All results below come from a machine-learned surrogate that estimates what the named method would give; none is a calculation or measurement. Some random noise has been added.

Question: For Na on Ge's site next to interstitial C in diamond-cubic Ge (Fd-3m), what is the complex binding energy (neutral pair from neutral constituents, positive if bound) in ML-DFT-HSE06? Answer: 3.0 eV.
With the ML-DFT-HSE06 functional, the binding energy of the complex (neutral pair from neutral constituents, positive means attraction) for Be(Ge)-Li(i) in diamond-cubic germanium (Fd-3m) works out to 1.60 eV.
For the binding energy (positive if they attract) (between neutral defects) for S on Ge's site next to interstitial H in zinc-blende SiGe (F-43m, an ordered alloy), the ML-DFT-HSE06 value is 1.9 eV.
The ML-DFT-HSE06 data give the complex binding energy (positive = bound) for neutral defects for interstitial N next to interstitial O in zinc-blende SiGe (F-43m, an ordered alloy) as 1.9 eV.
The short answer is that the ML-DFT-HSE06 binding energy (positive if they attract) (between neutral defects) for a Bi dopant on a Si site complexed with Li in an interstitial position in zincblende Si<sub>0.5</sub>Ge<sub>0.5</sub> (long-range-ordered alloy) is about 0.4 eV.
The ML-DFT-HSE06 result for the interstitial binding energy (relative to the existing neutral cluster and a distant neutral interstitial, positive if bound) of one H atom in an interstitial position held at the vacancy-centred Si3V cluster in diamond-cubic Ge (Fd-3m) is 2.1 eV.
Note on Ga on Si's site next to Pd on Si's site in zinc-blende SiGe (F-43m, an ordered alloy): complex binding energy for neutral defects (isolated defects minus complex) with ML-DFT-HSE06 is 0.4 eV.
